{"compound": "Li2BaGeS4", "space_group": "I-4", "system": "(100) surface", "method": "ML-r2SCAN", "ionisation energy [eV]": 6.39}
{"compound": "Y₃LuMo₂O₁₂", "space_group": "Ccce", "method": "ML-r²SCAN+rVV10", "remark": "without LO-TO splitting", "highest optical phonon frequency at Γ [cm-1]": 903}
{"compound": "GaF₃", "space_group": "R3̄c", "system": "substitutional S impurity at the F site (S_F)", "method": "ML-HSE06", "remark": "further charges may be stable", "(+1/0) CTL above the VBM [eV]": 3.52}
{"compound": "amorphous Zn₀.₆Ge₀.₂₁W₀.₁₂Ga₀.₀₇Ox", "method": "ML-r²SCAN+rVV10", "remark": "a learned potential made the glass", "mass density [g/cc]": 5.53}
{"compound": "amorphous Si₀.₂₈C₀.₃₆N₀.₃₆:H (25 at.% H, mass density 2.119 g cm⁻³)", "method": "ML-r²SCAN+rVV10", "remark": "a learned potential made the glass", "energy of formation [eV/atom]": -0.35}
{"compound": "CdPdO₂", "space_group": "Pmna", "system": "substitutional C impurity at the O site (C_O)", "method": "ML-HSE06", "remark": "further charges may be stable", "(0/-1) CTL above the VBM [eV]": 1.16}
{"compound": "C₇H₁₁NNiO₈", "space_group": "P1̄", "method": "ML-HSE06", "predicted bandgap energy [eV]": 4.30}
{"compound": "Al₄ZrO₈", "space_group": "C2/m", "method": "ML-r2SCAN", "remark": "without LO-TO splitting", "highest optical phonon frequency at Γ [cm-1]": 894}